Machine-learning estimates, not calculations

Task: estimate the estimated HSE06 result for N on Ge's site next to interstitial Be in zinc-blende SiGe (space group F-43m) (an ordered alloy) (remark: shallow levels aren't counted).
Answer: transition level above valence band (+1/0) 0.67 eV

Task: estimate the surrogate HSE06 result for the Be-Ba pair (Be_{Hf}–Ba_{Hf}) in m-hafnium oxide.
Answer: binding energy (positive if they attract) (Fermi level at the host's own trapped hole's level) 1.25 eV

Q: What does ML-estimated HSE06 give for Ca on Ga's site next to interstitial K in β-Ga2O3 (space group C2/m) (remark: shallow levels aren't counted)?
A: The transition level above valence band (+1/0) is 0.5 eV.

Q: What does estimated HSE06 give for the O-Sn pair (O_{i}–Sn_{Si}) in 4H-silicon carbide?
A: The binding energy (positive if they attract) (Sn_Si(0) + O_i(+1) → Sn_Si–O_i(+1)) is -0.1 eV.

Q: What does ML-HSE06 give for Al on Zr's site next to interstitial Na in monoclinic ZrO2 (space group P21/c) (remark: shallow levels aren't counted)?
A: The transition level above valence band (+1/0) is 0.7 eV.

Task: estimate the ML-HSE06 result for the Sr-La pair (Sr_{B}–La_{B}) in h-boron nitride (space group P6_3/mmc, No. 194) (remark: shallow levels aren't counted).
Answer: transition level above valence band (+1/0) 1.95 eV

Task: estimate the estimated HSE06 result for Hf on In's site next to interstitial Mn in bixbyite In2O3 (space group Ia-3).
Answer: binding energy (positive if they attract) (Fermi level at the host's own trapped hole's level) -1.7 eV

Q: What does ML-estimated r²SCAN give for As interstitial migration in corundum alumina (space group R-3c, No. 167) (singly positive)?
A: The migration barrier is 2.17 eV.

Task: estimate the ML-estimated HSE06 result for the Ge-Fe pair (Ge_{La}–Fe_{La}) in A-lanthanum oxide (remark: shallow levels aren't counted).
Answer: transition level above valence band (-4/-6) 5.02 eV

Task: estimate the ML-estimated HSE06 result for Ga on As's site next to K on Ga's site in zinc-blende GaAs (space group F-43m).
Answer: binding energy (positive if they attract) (Fermi level at the conduction band's bottom) -0.85 eV

Q: What does ML-predicted HSE06 give for the Mn-Pd pair (Mn_{i}–Pd_{C}) in carbon (space group Fd-3m, No. 227) (remark: shallow levels aren't counted)?
A: The transition level above valence band (+2/+1) is 0.66 eV.

Task: estimate the ML-HSE06 result for In on Al's site next to Zr on Al's site in wurtzite AlN (space group P63mc) (remark: shallow levels aren't counted).
Answer: transition level above valence band (+1/0) 4.49 eV